These calculated values have been blurred a little, so none is exact.

With approximate r2SCAN, the upper bound on the 3D migration barrier for migration of the Ca(La)–V(La) pair in trigonal La2O3 (P-3m1, hexagonal, q = -4) (remark: The guest and the vacancy have formal charges of one sign, so they may repel, and be kept together only by the definition) is 2.23 eV.
Within approximate r2SCAN, the upper bound on the 3D migration barrier for Ga migration by the interstitial mechanism in HfZrO4 (Pc, ordered ferroelectric, charge +3) comes to 3.37 eV.
Result for molybdenum hopping between interstitial positions in rhombohedral TaLiO3 (R3c, rhombohedral, q = +6) (remark: In r2SCAN the search met a form with two or more host atoms on other elements' sites, 2.7 eV under the path's top; The lowest form's or the saddle's largest moves, in the smaller cell and then in HSE06, add up to over 0.8 Å, so HSE06's value is less sure), approximate r2SCAN level, upper bound on the 3D migration barrier: about 4.7 eV.
The entry for hydrogen hopping between interstitial positions in monoclinic ordered Hf0.5Zr0.5O2 (Pc, ordered ferroelectric, q = -1) records the approximate r2SCAN upper limit of the migration energy within the (0 1 0) plane as 1.7 eV.
With approximate r2SCAN, the upper bound on the 3D migration barrier for nitrogen hopping between interstitial positions in tetragonal ordered In0.5Ga0.5As (P-4m2, ordered zinc-blende, q = 0, unpaired electrons: 1) (remark: In r2SCAN, at the highest saddle, a mostly filled level lies 0.45 eV above the host's conduction edge, so with that method's gap the defect may not hold this charge there) is about 1.8 eV.
